Predictions of a model fitted to DFT for materials that may not exist (not simulated directly):

I-42m Cu<sub>2</sub>CdSiTe<sub>4</sub> (001) contacted by Pm-3n Nb<sub>3</sub>Sn (111) by ML-r²SCAN+rVV10 with HSE06 band edges (remark: this method failed a lab check) → E<sub>c</sub> − E<sub>F</sub> at the interface 0.79 eV